Machine-learning estimates for materials that may not exist

With ML-r²SCAN+rVV10, we obtain for yttrium lithium titanium selenide (Y3Li3TiSe8) [R-3m] an effective mass of electrons of 1.4 mₑ.
With ML-r²SCAN+rVV10, we obtain for ordered K0.75Na0.25Al0.75In0.25P [C2/m] an effective mass of electrons of 0.5 mₑ.